{"compound": "Na4Mn2O5", "space_group": "Fddd", "system": "(10-1) surface", "method": "ML-r2SCAN+U", "VBM depth below vacuum [eV]": 3.68}
{"compound": "a-Hf54Si11Sb11Se24", "method": "ML-r2SCAN+D3", "remark": "a learned potential made the glass", "formation energy [eV atom⁻¹]": -1.41}
{"compound": "PtK2S2(010) surface", "space_group": "Immm", "system": "from the bulk band edges", "method": "ML-HSE06", "VBM depth below vacuum [eV]": 5.66}
{"compound": "Mg53Ti17Hf15B15 amorphous alloy", "method": "ML-r2SCAN", "remark": "a learned potential made the glass", "mass per unit volume [g/cc]": 4.24}
{"compound": "Ca5Si2N6", "space_group": "P212121", "system": "Sr atom occupying a Ca lattice site (Sr_Ca)", "method": "an ML model of the study of a defect (r2SCAN, against HSE06's band edges, with one trapped carrier's self-interaction removed)", "remark": "further charges may be stable", "ΔH_f of the defect at E_F = E_VBM + E_g/2 in its most favorable growth limit [eV]": 0.23}
{"compound": "In0.5625Ga0.4375As/CdS0.75Se0.125Te0.125 on InP(001)", "method": "ML-HSE06 + spin-orbit coupling", "remark": "this method failed a lab check", "conduction band offset of CdS0.75Se0.125Te0.125 with respect to In0.5625Ga0.4375As [eV]": 0.10}
{"compound": "a-Al63N37 (ρ = 2.428 g/cm³)", "method": "ML-r2SCAN+rVV10", "remark": "a learned potential made the glass", "E-modulus [GPa]": 202}
{"compound": "Y0.5Bi0.5Al0.25In0.75O3/YLuO3 on BiScO3(001)", "method": "an ML model of a dielectric-dependent hybrid + spin-orbit coupling", "remark": "this method failed a lab check", "conduction band offset of YLuO3 with respect to Y0.5Bi0.5Al0.25In0.75O3 [eV]": 1.91}
{"compound": "β-In0.5Al1.5O3/β-Al0.25In0.5Ga1.25O3 heterojunction (substrate: β-Ga2O3(001))", "method": "an ML model of a dielectric-dependent hybrid + spin-orbit coupling", "remark": "this method failed a lab check", "conduction band offset of β-Al0.25In0.5Ga1.25O3 with respect to β-Al1.5In0.5O3 [eV]": -0.98}
{"compound": "Cu2Pd8Ni", "space_group": "C2/m", "method": "ML-r2SCAN", "intraband plasma frequency [eV]": 4.12}
{"compound": "C8H12Br2N6O4", "space_group": "C2/c", "method": "ML-r2SCAN+rVV10", "estimated band gap E_g [eV]": 3.31}
{"compound": "Mn15TaGe4", "space_group": "P4/mmm", "method": "ML-r2SCAN", "rigidity modulus [GPa]": 58}
{"compound": "RuAl(110) on a SrO(110) (rock salt structure) substrate", "method": "ML-r2SCAN+rVV10 with HSE06 band edges", "Schottky barrier Φ_n [eV]": 1.50}
{"compound": "MgGeSbAs", "space_group": "I212121", "method": "ML-r2SCAN", "isotope-pure κ_ph at T = 300 K, averaged over directions (BTE, r2SCAN) [W m⁻¹ K⁻¹]": 8.1}
{"compound": "KBaP", "space_group": "P-62m", "method": "ML-HSE06", "estimated band gap E_g [eV]": 1.40}
{"compound": "Cd16Cu7AgO32", "space_group": "P31m", "method": "ML-r2SCAN", "rigidity modulus [GPa]": 35.8}
{"compound": "NdTlHg2", "space_group": "Pm-3m", "method": "ML-r2SCAN", "E_f [eV atom⁻¹]": -0.43}
{"compound": "PSCl", "space_group": "R3m", "method": "ML-r2SCAN+rVV10", "estimated band gap E_g [eV]": 2.13}
{"compound": "AlScAg2O4", "space_group": "Pmc21", "method": "ML-r2SCAN", "isotope-pure κ_ph at T = 300 K, averaged over directions (BTE, r2SCAN) [W m⁻¹ K⁻¹]": 6.8}
{"compound": "SnCdCu2Te3Se(010) surface", "space_group": "Cm", "method": "ML-RPBE", "DFT (RPBE) adsorption energy for H* [eV]": 0.56}
{"compound": "amorphous 77.3ZrO2·22.7Ta2O5", "method": "ML-r2SCAN", "remark": "a learned potential made the glass", "static dielectric constant ε_0": 22.2}
{"compound": "tetragonal FeGa3(001) covered by monoclinic BiSe2(100)", "method": "ML-r2SCAN+rVV10 with HSE06 band edges", "valence band offset of BiSe2 with respect to FeGa3 [eV]": -0.05}
{"compound": "O-terminated diamond(001) with a PdCoO2 overlayer", "method": "ML-r2SCAN", "interface energy E_int [J m-2]": -2.93}
{"compound": "Ti4Sb3Te", "space_group": "Cmmm", "method": "ML-r2SCAN+rVV10", "E_f [eV atom⁻¹]": -0.60}
{"compound": "SnGa4O8(20-1) surface", "space_group": "C2/m", "system": "from the bulk band edges", "method": "ML-r2SCAN", "VBM depth below vacuum [eV]": 9.18}
{"compound": "cubic Cs2TeCl6(110) covered by hexagonal WSe2(0001)", "method": "ML-r2SCAN+rVV10 with HSE06 band edges", "valence band offset of WSe2 with respect to Cs2TeCl6 [eV]": 1.88}
{"compound": "KNbO3/KNb0.75Ta0.25O3 heterojunction (substrate: SrTiO3(001))", "method": "an ML model of a dielectric-dependent hybrid + spin-orbit coupling", "remark": "this method failed a lab check", "valence band offset of KNbO3 with respect to KTa0.25Nb0.75O3 [eV]": 0.05}
{"compound": "InZnAsS", "space_group": "R3m", "method": "ML-HSEsol", "high-frequency dielectric constant ε_∞": 7.69}
{"compound": "α-In2Se3 monolayer (octahedral In down) on a Ti2CCl2 electrode", "method": "ML-r2SCAN+rVV10", "work of adhesion W_adh for rigid separation [J m-2]": 0.24}
{"compound": "TaAs3", "space_group": "C2/m", "method": "ML-PBEsol + spin-orbit coupling", "bulk resistivity at room temperature [micro-ohm cm]": 58}
{"compound": "In0.375Al0.625As0.3125Sb0.6875/Al0.5625Ga0.4375As0.125Sb0.875 heterojunction (substrate: InP(110))", "method": "ML-HSE06 + spin-orbit coupling", "remark": "this method failed a lab check", "valence band offset of In0.375Al0.625As0.3125Sb0.6875 with respect to Al0.5625Ga0.4375As0.125Sb0.875 [eV]": -0.05}
{"compound": "Pt3Zn6Li3Sr4F37", "space_group": "P1", "method": "ML-r2SCAN", "E_f [eV atom⁻¹]": -2.65}